Estimated by a model fitted to DFT

Calculations on a film of Fm-3m Al(100) on R-3m PtTe(0001) with estimated r2SCAN+rVV10 yield a work of interfacial separation of 0.87 J m⁻².
With estimated r2SCAN+rVV10, we obtain for a film of Fm-3m TbAs(100) on I-42d AgInS2(110) (remark: this method failed a lab check: work of separation) a work of interfacial separation of 0.83 J m⁻².
Calculations on a film of P4_2/mmc PtS(112) on P-3m1 SrMg2Sb2(0001) with estimated r2SCAN+rVV10 yield a work of interfacial separation of 2.07 J m⁻².
Calculations on a film of P-6m2 WN(10-10) on P2_13 RuSi(100) with estimated r2SCAN+rVV10 (remark: this method failed a lab check: work of separation) yield a work of interfacial separation of 2.57 J m⁻².
With estimated r2SCAN+rVV10, we obtain for a film of Cmcm HfSi2(001) on Pca2_1 HfO2(110) (remark: this method failed a lab check: work of separation) a work of interfacial separation of 1.54 J m⁻².
Calculations on a film of Pm-3m Sc3InN(110) on P4/mmm TiAl(101) with estimated r2SCAN+rVV10 yield a work of interfacial separation of 2.06 J m⁻².
With estimated r2SCAN+rVV10, we obtain for a film of Fm-3m NbC(100) on P4/nmm ZrSiSe(001) a work of interfacial separation of 0.7 J m⁻².
With estimated r2SCAN+rVV10, we obtain for Pm-3m ScAl3(110) on P-4m2 Ga2AsP(100) [zincblende (110)] (remark: this method failed a lab check: work of separation) a work of interfacial separation of 2.01 J m⁻².
Calculations on Pnma SrRuO3(010) on Pca21 Bi2MoO6(100) with estimated r2SCAN+rVV10 (remark: this method failed a lab check: work of separation) yield a work of interfacial separation of 1.29 J m⁻².
With estimated r2SCAN+rVV10, we obtain for a film of Fm-3m Cu(111) on Pm-3m LaMg(100) a work of interfacial separation of 2.46 J m⁻².
With estimated r2SCAN+rVV10, we obtain for P4/mmm TiAl(101) on P63mc CdS(11-20) (remark: this method failed a lab check: work of separation) a work of interfacial separation of 1.85 J m⁻².
With estimated r2SCAN+rVV10, we obtain for a film of I4/mcm Mo5Si3(110) on Fm-3m KI(100) (remark: this method failed a lab check: work of separation) a work of interfacial separation of 0.51 J m⁻².
With estimated r2SCAN+rVV10, we obtain for a film of Pnma IrGe(011) on P4_2/mnm MoO2(100) a work of interfacial separation of 0.93 J m⁻².
With estimated r2SCAN+rVV10, we obtain for the Cr(110)/ZnTiO3(10−14) interface (remark: this method failed a lab check: a work of adhesion's change between two substrates) a work of separation (WoS) of 2.25 J m⁻².
With estimated r2SCAN+rVV10, we obtain for Pm-3m TiRe(100) on I4/mmm NbGa3(101) a work of interfacial separation of 4.88 J m⁻².
With estimated r2SCAN+rVV10, we obtain for a film of Fd-3m PrMg2(111) on Pm-3m FeRh(110) a work of interfacial separation of 2.66 J m⁻².
Calculations on a film of P6_3/mcm Zr5Al3C(10-10) on Pnnm PtGe2(110) with estimated r2SCAN+rVV10 yield a work of interfacial separation of 2.85 J m⁻².
With estimated r2SCAN+rVV10, we obtain for the La(111)/PbWO4(101) interface (remark: this method failed a lab check: a work of adhesion's change between two substrates) a work of separation (WoS) of 1.64 J m⁻².
Calculations on a film of P4/mmm MnPt(001) on Fm-3m KCl(100) with estimated r2SCAN+rVV10 (remark: this method failed a lab check: work of separation) yield a work of interfacial separation of 0.5 J m⁻².
Calculations on the V(110)/KBr(001) interface with estimated r2SCAN+rVV10 (remark: this method failed a lab check: a work of adhesion's change between two substrates) yield a work of separation (WoS) of 0.49 J m⁻².
With estimated r2SCAN+rVV10, we obtain for Fm-3m HfO2(111) on Fm-3m Li2Se(111) a work of interfacial separation of 0.65 J m⁻².
Calculations on the Al(001)/TiAl-terminated Ti3AlC(001) interface with estimated r2SCAN+rVV10 (remark: this method has passed no lab check, and failed one on pairs that react) yield a work of separation (WoS) of 2.49 J m⁻².
With estimated r2SCAN+rVV10, we obtain for the Zr(0001)/ε-TaN-structured TaN(10−11) interface (remark: this method has passed no lab check, and failed one on pairs that react) a work of separation (WoS) of 4.38 J m⁻².
Calculations on a film of Fm-3m NaBr(100) on F-43m AlP(100) with estimated r2SCAN+rVV10 yield a work of interfacial separation of 0.4 J m⁻².
With estimated r2SCAN+rVV10, we obtain for a film of Pm-3m Ca3PN(110) on P2_13 ZrOS(110) a work of interfacial separation of 1.3 J m⁻².
Calculations on a film of R-3m Sr3V2O8(0001) on P-3m1 MgO2H2(0001) with estimated r2SCAN+rVV10 yield a work of interfacial separation of 1.03 J m⁻².
With estimated r2SCAN+rVV10, we obtain for a film of Fm-3m CoSi2(110) on P6_3/mmc Na3Sb(0001) (remark: this method failed a lab check: work of separation) a work of interfacial separation of 0.82 J m⁻².
With estimated r2SCAN+rVV10, we obtain for a film of R3m BaTiO3(11-20) on F-43m AlAs(110) a work of interfacial separation of 1.65 J m⁻².
Calculations on a film of I4/mcm CuAl2(101) on Pm-3m TiIr3(100) with estimated r2SCAN+rVV10 yield a work of interfacial separation of 5.07 J m⁻².
Calculations on a film of I4/m Zr5Te4(100) on Pnma Cr3C(011) with estimated r2SCAN+rVV10 yield a work of interfacial separation of 2.12 J m⁻².
Calculations on Pnnm CuSe2(001) on Pnma YCuS2(100) with estimated r2SCAN+rVV10 (remark: this method failed a lab check: work of separation) yield a work of interfacial separation of 0.88 J m⁻².
With estimated r2SCAN+rVV10, we obtain for a film of Fm-3m TiC(100) on Fddd InOF(011) (remark: this method failed a lab check: work of separation) a work of interfacial separation of 1.44 J m⁻².